Calculated results with some random noise added

At the approximate HSE06 level, the Ba-on-Hf substitution with F at a site normally held by O as its nearest neighbour in monoclinic HfO2 (space group P21/c) (remark: the host may rearrange around Ba_Hf–F_O(+1); the host may rearrange around Ba_Hf(0)) shows a binding energy of the complex formed via Ba_Hf(0) + F_O(+1) → Ba_Hf–F_O(+1) of 0.73 eV.

At the approximate HSE06 level, the O_C substitutional defect in the first coordination shell of the Si monovacancy in 4H-SiC shows a thermodynamic +1/0 level above the valence band of 1.11 eV.